Predictions of a model fitted to DFT for real and hypothetical materials (not calculations).

ML-r2SCAN+rVV10, without spin-orbit coupling, over all directions gives tetragonal ordered Mg0.6Hg0.4S (I-4m2) an electron effective mass of 0.226 m_e. ML-r2SCAN+U predicts that monoclinic Mo2Fe3ZnP3O16 (P21/m) has an electron effective mass of 9.4 m_e.